Approximate values from a learned model for materials that may not exist (not simulated directly):

At the ML-r2SCAN with HSE06 band edges level, ZrPd3 on diamond(111) (remark: this method failed a lab check) shows an electron barrier of 4.2 eV.
According to ML-r2SCAN with HSE06 band edges, Mo$_{2}$B deposited on Si (111), with segregated Pt (remark: this method failed a lab check) has an electron barrier of 0.6 eV.
According to ML-r2SCAN with HSE06 band edges, Hf$_{2}$Cu deposited on 6H-SiC (0001) (remark: this method failed a lab check) has an electron barrier of 0.9 eV.
At the ML-r2SCAN with HSE06 band edges level, TiZn$_{2}$ deposited on AlN (000-1) (remark: this method failed a lab check) shows an electron barrier of 2.6 eV.